- amorphous Si78Sr22 oxynitride with 57% N: ML-r²SCAN (remark: a learned potential made the glass) static dielectric constant 9.0
- amorphous Si50Al25Nb25 oxide: ML-r²SCAN (remark: a learned potential made the glass) static dielectric constant 6.70
- glassy Ge–Sb–Te–Se (7 at.% Ge, 11 at.% Sb, 13 at.% Te and 69 at.% Se): ML-r²SCAN (remark: a learned potential made the glass) static dielectric constant 16.0
- glassy Bi-La-Al-O-N (cation ratio Bi:La:Al = 53:39:8, N/(N+O) = 0.21): ML-r²SCAN (remark: a learned potential made the glass) static dielectric constant 23.7
- glassy GaHfOx (Ga:Hf = 54:46): ML-r²SCAN (remark: a learned potential made the glass) static dielectric constant 14.8
- glassy bismuth zirconium titanium oxide (Zr/(Bi+Zr+Ti) = 0.17, Ti/(Bi+Zr+Ti) = 0.06): ML-r²SCAN (remark: a learned potential made the glass) static dielectric constant 26.2
- amorphous Nb41Ta32W27 oxide: ML-r²SCAN (remark: a learned potential made the glass) static dielectric constant 17.4
- glassy Si-Bi-Al-O-N (cation ratio Si:Bi:Al = 59:22:19, N/(N+O) = 0.5): ML-r²SCAN (remark: a learned potential made the glass) static dielectric constant 10.8
- amorphous Ti51La49 oxide: ML-r²SCAN (remark: a learned potential made the glass) static dielectric constant 24.9
- amorphous Zn93Ca7 oxynitride with 45% N: ML-r²SCAN (remark: a learned potential made the glass) static dielectric constant 14.0
- glassy TiPbSiOx (Ti:Pb:Si = 72:14:14): ML-r²SCAN (remark: a learned potential made the glass) static dielectric constant 23.9
- glassy Sn–Ge–Se (14 at.% Sn, 33 at.% Ge and 53 at.% Se): ML-r²SCAN (remark: a learned potential made the glass) static dielectric constant 24.7
- glassy Ti–Te–Se (35 at.% Ti, 19 at.% Te and 46 at.% Se): ML-r²SCAN (remark: a learned potential made the glass) static dielectric constant 25.2
- glassy Si-Y-O-N (cation ratio Si:Y = 76:24, N/(N+O) = 0.12): ML-r²SCAN (remark: a learned potential made the glass) static dielectric constant 7.5
- glassy KSiPOx (K:Si:P = 48:38:14): ML-r²SCAN (remark: a learned potential made the glass) static dielectric constant 6.19
- glassy Ga–Ge–Sb–Se (16 at.% Ga, 5 at.% Ge, 2 at.% Sb and 77 at.% Se): ML-r²SCAN (remark: a learned potential made the glass) static dielectric constant 11.2
- amorphous Ba39Ta37Cu17Sr7 oxide: ML-r²SCAN (remark: a learned potential made the glass) static dielectric constant 14.3
- glassy Zr–Sn–Te (39 at.% Zr, 31 at.% Sn and 30 at.% Te): ML-r²SCAN (remark: a learned potential made the glass) static dielectric constant 22.3
- amorphous W67Cu19Ba14 oxide: ML-r²SCAN (remark: a learned potential made the glass) static dielectric constant 11.1
- glassy TaBiTiOx (Ta:Bi:Ti = 55:28:17): ML-r²SCAN (remark: a learned potential made the glass) static dielectric constant 24.0
- glassy SnAlInOx (Sn:Al:In = 72:14:14): ML-r²SCAN (remark: a learned potential made the glass) static dielectric constant 14.2
- glassy TiZnOx (Ti:Zn = 56:44): ML-r²SCAN (remark: a learned potential made the glass) static dielectric constant 24.0
- amorphous Zn94Si6 oxide: ML-r²SCAN (remark: a learned potential made the glass) static dielectric constant 11.6
- glassy Ge–Si–Sb–Te (24 at.% Ge, 23 at.% Si, 21 at.% Sb and 32 at.% Te): ML-r²SCAN (remark: a learned potential made the glass) static dielectric constant 23.3
- glassy SiMgBOx (Si:Mg:B = 65:18:17): ML-r²SCAN (remark: a learned potential made the glass) static dielectric constant 4.70
- amorphous Ge69Si13P12Co6 oxide: ML-r²SCAN (remark: a learned potential made the glass) static dielectric constant 5.59
- amorphous Hf54Al39Zr7 oxide: ML-r²SCAN (remark: a learned potential made the glass) static dielectric constant 15.7
- glassy Ag–Ge–Te (49 at.% Ag, 17 at.% Ge and 34 at.% Te): ML-r²SCAN (remark: a learned potential made the glass) static dielectric constant 25.4
- amorphous Si88Ni12 oxynitride with 17% N: ML-r²SCAN (remark: a learned potential made the glass) static dielectric constant 4.99
- glassy Ti-Si-La-O-N (cation ratio Ti:Si:La = 38:34:28, N/(N+O) = 0.3): ML-r²SCAN (remark: a learned potential made the glass) static dielectric constant 19.7
- glassy hafnium barium aluminum oxide (Ba/(Hf+Ba+Al) = 0.1, Al/(Hf+Ba+Al) = 0.08): ML-r²SCAN (remark: a learned potential made the glass) static dielectric constant 17.2
- amorphous Cu47Al34Hf19 oxide: ML-r²SCAN (remark: a learned potential made the glass) static dielectric constant 13.1